Machine-learning estimates, not calculations

We ran estimated HSE06 on La on Si's site next to a vacancy of Si in β-Si3N4 (remark: shallow levels aren't counted) and found that its CBM-referenced depth of ε(-3/-4) is 1.87 eV. We ran surrogate HSE06 on the 1NN complex of an extra Co atom between lattice sites with B on the Mg sublattice in B1 MgO (remark: shallow levels aren't counted) and found that its CBM-referenced depth of ε(+3/+2) is 4.08 eV. When La substituting for In as a nearest neighbour of the Fe_i defect in CuAu-I ordered InGaAs2 (P-4m2) (an ordered alloy) is calculated with estimated HSE06 (remark: shallow levels aren't counted), the +1/0 level below the conduction band minimum is 0.05 eV. We ran estimated HSE06 on substitutional Sc on the Ge site and substitutional Zr on the Ge site side by side in alpha-quartz GeO2 (P3121) (remark: shallow levels aren't counted) and found that its +1/0 thermodynamic level below the CBM is 4.35 eV. When the Mg-on-Al substitution as a nearest neighbour of Mg at a site normally held by Al in α-Al2O3 is calculated with ML-estimated HSE06 (remark: shallow levels aren't counted), the E_C − ε(0/-1) is 7.21 eV. We ran ML-HSE06 on C at an O site beside substitutional Ba on the Sn sublattice in rutile SnO2 (remark: shallow levels aren't counted) and found that its ε(+4/+2) measured down from the conduction band edge is 1.25 eV. When a single In atom replacing Hf adjacent to Cd at a site normally held by Zr in HfZrO4 (Pc) (an ordered alloy) is calculated with surrogate HSE06 (remark: shallow levels aren't counted), the distance of the +1/0 level below the conduction band is 5.06 eV. We ran ML-predicted HSE06 on a Ge_Si substitution paired with a H_i interstitial in 4H-SiC (P63mc) (remark: shallow levels aren't counted) and found that its transition level below conduction band (+1/-1) is 1.29 eV.